Task: estimate the ML-r2SCAN result for a neutral O vacancy in Rb2CoPdO4 (space group Amm2) (O-rich).
Answer: E$_f$ 2.1 eV

Task: estimate the ML-r2SCAN+rVV10 result for Si$_{0.81}$Ba$_{0.19}$O$_{1.1}$N$_{0.47}$ glass (remark: a learned potential made the glass).
Answer: formation energy relative to the pure elements -2.4 eV/atom